Surrogate-model predictions

## V3Si (110) [Pm-3n] on a Ca3PN (110) [Pm-3m] substrate
ML-predicted r2SCAN+rVV10 results
remark: this method failed a lab check: work of separation
work of separation: 2.69 J m⁻²

## ZrSi2 (001) [Cmcm] on a BN (110) [F-43m] substrate
ML-predicted r2SCAN+rVV10 results
remark: this method failed a lab check: work of separation
work of separation: 1.28 J m⁻²